amorphous Zr88W10Si2 | ML-r2SCAN (remark: a learned potential made the glass) | material density 7.42 g/cm3
crystalline MoReN2/a-HfO2 interface | ML-r2SCAN (remark: a learned potential made the glass) | unrelaxed work of separation 2.26 J/m²